However they are worded, all statements below give machine-learned estimates of the named method's results, not calculations or measurements. Some random noise has been added.

The value we adopt for the ML-HSE06 pairing energy (neutral pair from neutral constituents, energy released on pairing) of the $\mathrm{S_{i}}$–$\mathrm{N_{O}}$ complex in rutile GeO$_{2}$ is 2.34 eV.
The work of adhesion (energy per area to part the interface into relaxed surfaces, leaving the impurity where the energy is lower) for bixbyite-structured scandium oxide (110) covered first with 4.4 carbon atoms per square nanometre and then with iron(110) (remark: this method failed a lab check: a work of adhesion's change between two substrates), according to ML-r2SCAN+rVV10, is 1.4 J m⁻².
Question: For a complex of Nb at an interstitial site and Na at an interstitial site in wurtzite AlN, what is the pair binding energy for neutral defects (energy cost of separating the pair) in ML-HSE06? Answer: about 1.8 eV.
The value we adopt for the ML-HSE06 neutral-state binding energy of phosphorus at a site normally held by Mo directly beside a vacancy on the Mo sublattice in 1L-MoSe2 is 2.19 eV.
In the ML-HSE06 description of Ag on the Mg site neighboring interstitial vanadium in MgO, the pair binding energy (neutral pair from neutral constituents, energy cost of separating the pair) is about 6.1 eV.
At the ML-HSE06 level, the overall binding energy for a complex of one vacancy and two Si and one N on adjoining lattice sites in diamond-cubic Ge (remark: all defects neutral) is about 1.56 eV.
Turning to iridium(001) in contact with antifluorite-structured sodium oxide (111) across an interface containing 10.6 atoms/nm² of fluorine (remark: not checked against measurements), the ML-r2SCAN interfacial work of separation amounts to about 1.1 J m⁻².
We consider an yttrium–copper defect pair (Y_Si–Cu_i) in zinc-blende Si0.5Ge0.5 (an ordered alloy), for which the ML-HSE06 pairing energy (positive means attraction) for neutral defects is 2.30 eV.
The ML-r2SCAN result for the dopant segregation energy (positive if the dopant prefers the semiconductor interior to every interface site) of beryllium on the Si sublattice in the interfacial region of zirconium monosilicide (FeB type)/silicon(110) (remark: an idealized interface) is -1.9 eV.
For a system consisting of the Cr_i defect at the copper dialuminide (relaxed from COD 9012196)/silicon(100) interface (remark: an idealized interface), the ML-r2SCAN best-site segregation energy is -1.6 eV.
The ML-HSE06 value of the sequential binding energy (energy with which the preformed neutral cluster holds one further neutral interstitial) for the defect in diamond-cubic Ge (Fd-3m) made by adding an extra tungsten atom between lattice sites to a monovacancy with two B substituted in its first shell is about 4.75 eV.
